* NbTe₄I bilayer: ML-r2SCAN+rVV10 (remark: this method failed a lab check) separation energy per unit area 0.284 J/m2
* TaNi₂S₂ bilayer: ML-r2SCAN+rVV10 (remark: this method failed a lab check) separation energy per unit area 0.379 J/m2